These calculated values have been blurred a little, so none is exact.

Q: What is the approximate HSE06 metastable donor level (+/0) below E_c for a vacancy of Ti next to interstitial H in rutile TiO2 (P42/mnm) (remark: sensitive to the host's soft mode; the host may rearrange around v_Ti–H_i(+1); the host may rearrange around v_Ti–H_i(0))? A: 2.1 eV.
According to approximate r²SCAN+rVV10 with HSE06 band edges, the Schottky barrier Φ_p for a film of Immm Ti3B4(001) on Fm-3m sodium sulfide (110) (remark: this method failed a lab check: a barrier's change between two metals on one substrate) equals about 3.4 eV.
According to approximate r²SCAN+rVV10 with HSE06 band edges, the Schottky barrier Φ_n for I4/mmm TaNi2(001) on P-3m1 SnS2(0001) (remark: this method failed a lab check: a barrier's change between two metals on one substrate) equals 0.6 eV.
Note that the approximate HSE06 donor level (+/0) above E_v for substitutional barium on the hafnium site in monoclinic HfO2 (P21/c) (remark: the host may rearrange around Ba_Hf(+1); a lower state of Ba_Hf(+1) may be missing; the host may rearrange around Ba_Hf(0)) is 0.60 eV.
Within the approximate r2SCAN approximation, the segregation energy from bulk GaN for interfacial Si occupying Al or Ga lattice sites in the Al0.25Ga0.75N/GaN(0001) heterostructure (0.95 x 10^14 cm^-2) takes the value about -0.01 eV.
Evaluating the segregation energy per defect for a Σ9(114) grain boundary in W with P in hole 1 and C in hole 3 with approximate r2SCAN gives about -2.26 eV.
Approximate PBE0 donor level (+/0) above E_v for the magnesium-vacancy pair (Mg_Sc–V_O) in cubic Sc2O3 (Ia-3): 4.12 eV.
In approximate r2SCAN, the relative energy of the most stable configuration found at 3.56 Å separation (q = +3, closest pair set to zero) associated with the niobium-vacancy pair (Nb_Ti–V_O) in rutile TiO2 (P42/mnm) (remark: sensitive to the host's soft mode; Nb_Ti–v_O(+3) may not be converged) is 0.08 eV.
Based on approximate r2SCAN, the donor level (+/0) above E_v for a vacancy of Ge next to interstitial H in zinc-blende SiGe (F-43m, an ordered alloy) (remark: v_Ge–H_i(+1) can rearrange into a lower defect; v_Ge–H_i(0) can rearrange into a lower defect; at or just beyond a band edge in HSE06) is estimated at about 0.32 eV.
The approximate r2SCAN segregation energy from bulk In0.5Al0.5As for substitutional Sn on the Al, Ga or In site at the In0.5Al0.5As/In0.5Ga0.5As(001) heterointerface (1.44 x 10^14 cm^-2) is -0.14 eV.
Property: 3D migration barrier; system: Br_i diffusion in zinc blende BAs (F-43m, q=-1); approximate r2SCAN value: 0.91 eV.
If you need the segregation energy from bulk GaAs for Bi in place of As at the interface of In0.25Ga0.75As on GaAs(001) (1.56×10¹⁴ per cm²), approximate r2SCAN gives -0.01 eV.
We report the approximate r2SCAN transition level (2-/4-) above E_v for B on Be's site next to B on Be's site in wurtzite BeO (P63mc) (remark: the host may rearrange around B_Be–B_Be(-4); B_Be–B_Be(-4) may not be converged) as 6.93 eV.
In approximate HSE06, the donor level (+/0) below E_c associated with the aluminum-boron pair (Al_C–B_C) in diamond (C) is about 5.23 eV.
Property: upper bound on the 3D migration barrier; system: the magnesium–vacancy pair moving on the nickel sublattice in orthorhombic NiSi (Pnma) (remark: 2 of the search's elastic bands or relaxations gave no result, which could hide a lower path); approximate r2SCAN value: about 2.96 eV.
